These calculated values have been blurred a little, so none is exact

Calculations on the La_Hf-Sn_Hf pair in monoclinic HfO2 (P21/c) with approximate HSE06 (remark: the host may rearrange around La_Hf–Sn_Hf(+1)) yield a transition level below conduction band (+1/0) of 5.9 eV.
With approximate HSE06, we obtain for arsenic at a nitrogen site next to a Li_Ga substitution in wurtzite GaN (remark: As_N–Li_Ga can rearrange into a lower defect) a binding energy (attraction positive) for As_N(0) + Li_Ga(-2) → As_N–Li_Ga(-2) of 0.18 eV.